Estimated by a model fitted to DFT

F-43m YNiBi(100) on F-43m DyNiSb(100) was studied in ML-predicted r²SCAN+rVV10, where its work per unit area to separate the interface into two free surfaces equals 2.61 J/m².